Calculated results with some random noise added

When Ge on Si's site next to interstitial H in 4H-SiC (P63mc) is calculated with approximate HSE, the trap depth E$_c$ − E$_t$ (+/-) is 1.22 eV.
When a substitutional N impurity at the O site paired with a substitutional Ca impurity at the Zr site in m-ZrO$_2$ is calculated with approximate HSE (remark: the host may rearrange around Ca_Zr–N_O(0); Ca_Zr–N_O(-1) has rearranged away from the named sites; the host may rearrange around Ca_Zr–N_O(-1)), the trap depth E$_c$ − E$_t$ (0/-) is 3.33 eV.